Surrogate-model predictions

| Formula | Functional | Ideal work of separation (W_sep) [J/m2] |
|---|---|---|
| hexagonal Co(10-11) grown on HoTe(100) | ML-r²SCAN+rVV10 | 2.1 |
| InSe(0001) (P6_3/mmc) grown on YCuS2(001) | ML-r²SCAN+rVV10 | 0.3 |